Machine-learning estimates, not calculations

## Bi₂OS₂ (001) with a MgIn₂S₄ (100) overlayer
ML-predicted r²SCAN+rVV10 results
work of interfacial separation: 0.3 J/m^2